Estimates for ideal, clean interfaces

Crystal	Method	Remark	Result
Pm-3m TiIr3(110) on P63/mmc Ti(10-11)	ML-r2SCAN+rVV10	-	separation work 6.8 J/m²
P42/mnm CrO2(100) on Fm-3m NiO(100)	ML-r2SCAN+rVV10	this method failed a lab check: work of separation	separation work 1.2 J/m²
Zr3O(10-11) deposited on GaAs(100)	ML-r2SCAN+rVV10	this method failed a lab check: work of separation	separation work 3.3 J/m²
TiN(001)/CuPd(110) interface	ML-r2SCAN+rVV10	this method has passed no lab check, and failed one on pairs that react	ideal work of separation (W_sep) 2.2 J/m²
MgB2(10-11) deposited on PtGe(001)	ML-r2SCAN+rVV10	-	separation work 2.2 J/m²
C2/m Ta2Te3(20-1) on P-3m1 La2O3(0001)	ML-r2SCAN+rVV10	this method failed a lab check: work of separation	separation work 0.4 J/m²
monoclinic MoO2(10-1) deposited on hexagonal C(0001)	ML-r2SCAN+rVV10	-	separation work 0.4 J/m²
bixbyite-structured In2O3(110)/Pt(111) interface	ML-r2SCAN+rVV10	this method failed a lab check: a work of adhesion's change between two substrates	ideal work of separation (W_sep) 1.6 J/m²
LaPO4(010)/Pd(111) interface	ML-r2SCAN+rVV10	this method failed a lab check: a work of adhesion's change between two substrates	ideal work of separation (W_sep) 0.7 J/m²
PrMg(110) deposited on Ca3SnO(110)	ML-r2SCAN+rVV10	this method failed a lab check: work of separation	separation work 1 J/m²
rhombohedral GeTe(11-20) deposited on cubic CsPbBr3(100)	ML-r2SCAN+rVV10	-	separation work 0.3 J/m²
ThSe(100) deposited on monoclinic MoO2(010)	ML-r2SCAN+rVV10	-	separation work 2.3 J/m²
t-ZrO2(100) deposited on Na2PtO2(001)	ML-r2SCAN+rVV10	-	separation work 1.2 J/m²
NdZn(100) deposited on SiTe2(01-11)	ML-r2SCAN+rVV10	-	separation work 2.4 J/m²
I41/a BaAu2O4(110) on Cmc21 Al4CO4(110)	ML-r2SCAN+rVV10	-	separation work 1.2 J/m²
cubic ZnS(110) deposited on Na2Te(110)	ML-r2SCAN+rVV10	-	separation work 0.7 J/m²
RhSi(110) deposited on V3S(110)	ML-r2SCAN+rVV10	-	separation work 2.9 J/m²
CoPt(100) deposited on ThNi2(10-10)	ML-r2SCAN+rVV10	-	separation work 4.7 J/m²
Na(111) deposited on ZnO2H2(001)	ML-r2SCAN+rVV10	this method failed a lab check: work of separation	separation work 1 J/m²
YGe(010) deposited on SrRuO3(100)	ML-r2SCAN+rVV10	-	separation work 2.6 J/m²
LaH2(110) deposited on TiAl(110)	ML-r2SCAN+rVV10	-	separation work 1.6 J/m²
Ca3VN3(001) deposited on RuP2(010)	ML-r2SCAN+rVV10	-	separation work 1.8 J/m²
P4/mmm NbRu(111) on C2/m Y2Si2O7(110)	ML-r2SCAN+rVV10	this method failed a lab check: work of separation	separation work 1.8 J/m²
Ti5Si3(10-11) deposited on LaCu2(10-10)	ML-r2SCAN+rVV10	-	separation work 3.4 J/m²